Machine-learning estimates, not calculations

θ-aluminum oxide, V_{O}-mediated Se_{O} diffusion, doubly positive
functional: ML-estimated HSE06 hybrid DFT
migration barrier: 2.65 eV

monoclinic hafnia, V_{O}-mediated N_{O} diffusion, singly positive
functional: ML-r2SCAN meta-GGA
migration barrier: 2.31 eV

3C-silicon carbide, migration of the nickel interstitial, doubly positive
functional: ML-predicted r2SCAN meta-GGA
migration barrier: 2.75 eV

monoclinic zirconium dioxide, migration of the manganese interstitial, net charge +4
functional: ML-estimated r2SCAN meta-GGA
migration barrier: 2.45 eV

zinc-blende indium(III) phosphide, V_{P}-mediated Te_{P} diffusion, doubly negative
functional: surrogate r2SCAN meta-GGA
migration barrier: 2.73 eV

In2O3 in Ia-3, C migration by the interstitial mechanism, bixbyite, charge +4
functional: estimated HSE06 hybrid DFT
migration barrier: 1.69 eV

zircon-type ZrSiO4, V_{O}-mediated Se_{O} diffusion, net charge 0
functional: ML-estimated HSE06 hybrid DFT
migration barrier: 4.28 eV

zinc-blende aluminum arsenide, migration of the cobalt interstitial, singly positive
functional: surrogate HSE06 hybrid DFT
migration barrier: 0.64 eV

zinc-blende gallium(III) arsenide, migration of the germanium interstitial, doubly negative
functional: estimated HSE06 hybrid DFT
migration barrier: 1.08 eV